Estimated by a model fitted to DFT

| Formula | Method | Remark | Work of separation [J/m²] |
|---|---|---|---|
| tetragonal Nb<sub>3</sub>B<sub>2</sub>(110)/monoclinic Cu<sub>2</sub>GeS<sub>3</sub>(010) | ML-r2SCAN+rVV10 | this method failed a lab check: work of separation | 3.6 |
| Li(110) on Ni2Si(100) (Co2Si structure) | ML-r2SCAN+rVV10 | this method has passed no lab check, and failed one on pairs that react | 2.4 |
| Ni(111) on HfSi2(111) (C49 structure) | ML-r2SCAN+rVV10 | this method has passed no lab check, and failed one on pairs that react | 4.1 |
| hexagonal Mg(10-10)/orthorhombic Zr<sub>2</sub>Se(010) | ML-r2SCAN+rVV10 | - | 1.7 |
| Ba(110)/anti-CdI2-structured Ta<sub>2</sub>C(01−12) interface | ML-r2SCAN+rVV10 | this method has passed no lab check, and failed one on pairs that react | 1.8 |
| tetragonal TiSb<sub>2</sub>(101)/tetragonal WB(001) | ML-r2SCAN+rVV10 | - | 2.4 |
| rhombohedral PdCoO<sub>2</sub>(0001)/hexagonal Pd<sub>2</sub>Ge(10-10) | ML-r2SCAN+rVV10 | - | 4 |
| antiperovskite Ti<sub>3</sub>InN(111)/antifluorite Ir<sub>2</sub>P(111) | ML-r2SCAN+rVV10 | - | 4.4 |